Crystal & Space group & System & Functional & Remark & Formation energy with Fermi level in mid gap [eV] \\
\hline
HgCdTe2 (mercury cadmium telluride) & Pmn2_1 & As in an interstitial position, growth conditions most conducive to defect formation & ML-r2SCAN+rVV10 with HSE06 band edges & further charges may be stable & 1.7 \\
Ba2TeBr2 & P-3m1 & vacancy on the Ba sublattice, growth conditions most conducive to defect formation & ML-r2SCAN+rVV10 with HSE06 band edges & further charges may be stable & 1.6 \\